Surrogate-model predictions

| Formula | Theory | Remark | W_sep [J m⁻²] |
|---|---|---|---|
| HfSi2 (021)/Au (110) interface | surrogate r2SCAN+rVV10 | - | 2.64 |
| Nb2GaC (0001)/CoGe2 (201) interface | surrogate r2SCAN+rVV10 | - | 4.39 |
| SrGa4 (112)/LiH (100) interface | surrogate r2SCAN+rVV10 | this method failed a lab check: work of separation | 0.58 |
| P21/m TaSe3(001) on P63/mmc NiSb(0001) | surrogate r2SCAN+rVV10 | - | 1.85 |